Estimates, from a fitted model

Fe₄In₅Al₁₂Tb₅Si₆ (P4/mmm)? ML-estimated average atomic volume is 16.90 Å³. Q: What is the ML-estimated atomic volume of YKO₂?
A: 15.99 Å³/atom.